Calculated results with some random noise added

According to approximate HSE06, C on N's site next to P on Si's site in Si2N2O (space group Cmc21) has a binding energy for C_N(-1) + P_Si(+1) → C_N–P_Si(0) of 1.26 eV. According to approximate HSE06, Sn substituting for Hf next to interstitial Cu in monoclinic HfO2 has a +1/-1 charge-state transition energy above the VBM of 4.05 eV. According to approximate HSE06, the V_C defect in the first coordination shell of the C monovacancy in 4H-SiC (space group P63mc) has a transition level above valence band (-1/-2) of 3.28 eV. According to approximate HSE06, interstitial Al diffusion in MgO (space group Fm-3m) (rock-salt, charge +3) has a migration enthalpy (in all three dimensions) of 0.92 eV. At the approximate HSE06 level, N on O's site next to interstitial F in crystalline InGaZnO4, with Ga and Zn ordered in rows (remark: N_O–F_i(+2) can rearrange into a lower defect; N_O–F_i(+1) can rearrange into a lower defect; the host may rearrange around N_O–F_i(+1); N_O–F_i can rearrange into a lower defect) shows a ε(+2/+1) above the valence band maximum of -0.21 eV. At the approximate HSE06 level, Mo in interstitial configuration carrying total charge +2 in bixbyite Y2O3 (unpaired electrons: 2) (remark: If the spin changes on the way, to 4 unpaired electrons, the barrier in r2SCAN could be as low as 2.21 eV; If the spin changes on the way, to 4 unpaired electrons, the barrier in HSE06 could be as low as 2.28 eV) shows a migration barrier (in all three dimensions) of 2.28 eV. According to approximate HSE06, Ca substituting for Ga directly beside an interstitial Be atom in wurtzite GaN has a binding energy evaluated at the valence band's top of 1.18 eV. According to approximate HSE06, the nearest-neighbour pair of Ga on the Al sublattice and a single C atom replacing Al in α-Al2O3 (remark: C_Al–Ga_Al(-1) has rearranged away from the named sites) has a binding energy (positive if they attract) (C_Al(-1) + Ga_Al(0) → C_Al–Ga_Al(-1)) of 0.48 eV.